Rough figures, taken from calculations and perturbed at random.

System: a defect pair of molybdenum substituting for indium and an indium vacancy in cubic In2O3; functional: approximate HSE06; binding energy (energy cost of separating the pair) for neutral pair from neutral constituents: about 4.16 eV.
For a defect pair of a gallium-on-arsenic antisite defect and selenium substituting for arsenic in zinc-blende AsGa (#216), approximate HSE06 gives the binding energy (energy cost of separating the pair) for neutral pair from neutral constituents as about 1.55 eV.
The binding energy (energy cost of separating the pair) for neutral pair from neutral constituents that approximate HSE06 assigns to a defect pair of boron substituting for silicon and scandium substituting for silicon in 4H-CSi is about 0.63 eV.
The short answer is that the approximate HSE06 binding energy (energy cost of separating the pair) for neutral pair from neutral constituents for a defect pair of chlorine substituting for oxygen and an oxygen vacancy in wurtzite OZn (#186) is -0.80 eV.
Using approximate HSE06, we find that the binding energy (energy cost of separating the pair) for neutral pair from neutral constituents for a defect pair of gallium substituting for indium and titanium substituting for indium in cubic In2O3 is about 0.28 eV.
The binding energy (energy cost of separating the pair) for neutral pair from neutral constituents obtained with approximate HSE06 for In on Sn's site next to N on O's site in rutile SnO2 (P42/mnm) is about 0.9 eV.
The binding energy (energy cost of separating the pair) for neutral pair from neutral constituents that approximate HSE06 assigns to a defect pair of fluorine substituting for sulfur and nitrogen substituting for sulfur in 2H-MoS2 (#194) is 1.33 eV.
The value we adopt for the approximate HSE06 binding energy (energy cost of separating the pair) for neutral pair from neutral constituents of a defect pair of chlorine substituting for oxygen and magnesium substituting for zinc in wurtzite OZn (#186) is about -0.3 eV.
Here the binding energy (energy cost of separating the pair) for neutral pair from neutral constituents for a defect pair of fluorine substituting for oxygen and nitrogen substituting for oxygen in monoclinic Ga2O3 is given by approximate HSE06 as 2.92 eV.
In this work, the binding energy (energy cost of separating the pair) for neutral pair from neutral constituents for a defect pair of phosphorus substituting for silicon and hydrogen in an interstitial position in sinoite (N2OSi2) at the approximate HSE06 level is about 3.5 eV.
Based on approximate HSE06, the binding energy (energy cost of separating the pair) for neutral pair from neutral constituents for a defect pair of nitrogen substituting for phosphorus and a phosphorus vacancy in zinc-blende GaP (#216) (remark: N_P–v_P can rearrange into a lower defect; v_P can rearrange into a lower defect) is estimated at 0.03 eV.
The value we adopt for the approximate HSE06 binding energy (energy cost of separating the pair) for neutral pair from neutral constituents of a defect pair of arsenic substituting for nitrogen and sulfur substituting for nitrogen in wurtzite GaN is about 0.0 eV.
In the approximate HSE06 description of W on In's site next to interstitial H in InGaZnO4 (P2/m, an ordered alloy), the binding energy (energy cost of separating the pair) for neutral pair from neutral constituents is about 0.15 eV.
The short answer is that the approximate HSE06 binding energy (energy cost of separating the pair) for neutral pair from neutral constituents for O on P's site next to P on In's site in zinc-blende InP (F-43m) is about 1.50 eV.
Approximate HSE06 predicts the binding energy (energy cost of separating the pair) for neutral pair from neutral constituents for a defect pair of substitutional germanium and substitutional silicon in C (#227) to be about -3.0 eV.
Evaluating the binding energy (energy cost of separating the pair) for neutral pair from neutral constituents for a defect pair of tin substituting for zinc and tin substituting for zinc in wurtzite OZn with approximate HSE06 gives 0.3 eV.
